A fitted model's guesses for real and hypothetical materials (not simulated directly):

Ga0.25In0.75As/Ga0.1875In0.8125P on InP(110)
functional: ML-HSE06+SOC
remark: this method failed a lab check
hole barrier from In0.75Ga0.25As into In0.8125Ga0.1875P: 0.5 eV

ZnPdHf4 in Cmmm, (100) surface
functional: ML-r2SCAN meta-GGA
vacuum work function: 3.9 eV

ScZr2Ga9 in P4/mmm
functional: ML-r2SCAN meta-GGA
Drude plasma energy ħΩ_p: 6.4 eV

P63/mmc Zr2InN(0001) on R-3m Sb2Te3(0001)
functional: ML-r2SCAN+rVV10 with HSE06 band edges
remark: this method failed a lab check
electron Schottky barrier: -0.2 eV

Au(111)–NaF(001) interface
functional: ML-r2SCAN+rVV10 with HSE06 band edges
electron Schottky barrier: 5.0 eV

Rb2TlInSb2 in P-1, temperature: 300
functional: ML-r2SCAN+rVV10
average LTC at 300 K excluding isotope scattering, from r2SCAN Boltzmann transport calculations: 0.5 W/m-K

K4Ag6BaF24 in P1
functional: ML-r2SCAN meta-GGA
CBM effective mass: 13 mₑ

melt-quenched amorphous Ga2O3–WO3–Al2O3–In2O3 (31.2 mol% Ga2O3, 43.8 mol% WO3, 20.3 mol% Al2O3, 4.7 mol% In2O3)
functional: ML-r2SCAN with HSE06's shift
remark: a learned potential made the glass; this method failed a lab check
estimated optical band gap (Tauc): 4.3 eV

melt-quenched amorphous Hf0.54Zr0.22Al0.17Zn0.07O1.17N0.45
functional: ML-r2SCAN with HSE06's shift
remark: a learned potential made the glass; this method failed a lab check
estimated optical band gap (Tauc): 3.7 eV

Al2Sn2GeSe3 in C2/m
functional: ML-HSE06 with spin-orbit coupling where it matters, over all directions
CBM effective mass: 0.3 mₑ

BeLaCsS3 in Cmcm
functional: ML-r2SCAN meta-GGA
average LTC at 300 K excluding isotope scattering, from r2SCAN Boltzmann transport calculations: 1.3 W/m-K

amorphous Ti69Ca31 oxide
functional: ML-r2SCAN+rVV10
remark: a learned potential made the glass
energy of formation from the elements: -3.4 eV/atom